Estimates, from a fitted model

For each compound: ML-estimated bulk modulus [GPa]; ML-estimated modulus of rigidity [gigapascals]; ML-estimated Debye temperature [K]; ML-estimated volume per atom [Å³]
K0.997Li0.003AlGeO4 (P31c) is 54, 30, 412, 15.13
In₀.₆Sb₁.₄Se₃ is 34.0, 14, 176, 26.8
Al₀.₈Mn₀.₀₅Co₆.₂₇Mo₀.₈₈ is 198, 100, 480, 11.59
Al₄GdMg₈ is 54, 31, 374, 21.4
I₂O₇ is 28.2, 24, 275, 14.39
Sc2HgSe4 is 69, 21, 197, 24.9
S₂TlTm is 50.1, 28, 210, 25.2
Ca₄Nb₂O₉ is 128, 67, 528, 12.80
Ca₂In₂S₅ is 51, 21, 260, 24.3
Ag₃F₆Sc (P2₁/c) is 56, 13, 212, 14.37
CsRbTiO3 is 47.7, 21, 256, 19.56
Ho2Sn2S7 is 71, 34, 291, 21.7
LiIn₀.₉₉₅Cr₀.₀₀₅SiO₄ is 118, 59, 543, 10.96
B₂La₂O₁₂Ti₃ is 136, 60, 502, 11.56
Bi₂C₂MgO₉Sr is 78, 41, 349, 12.71
GeH₆MnO₆ is 64, 29, 473, 8.62
H₄O₆SSr is 40.8, 15, 344, 10.72
Tl₁.₉Cd₀.₁Mn₂O₇ is 204, 69, 379, 11.15
V₀.₈₇₃Ta₀.₀₉₇Sb₂ is 88, 46, 271, 20.6
SmTi6V2 is 95, 34, 284, 18.16
O₆SrW₂ is 112, 52, 358, 13.64
Ca₃Ge₂Pt₂ is 75, 33, 254, 22.0
Br₃N is 8.0, 5.0, 121, 29.6
Mg₃Mn₀.₇₅P₀.₇₄₂₅Bi₀.₄₉₇₅Se₀.₀₁ is 57, 36, 325, 20.0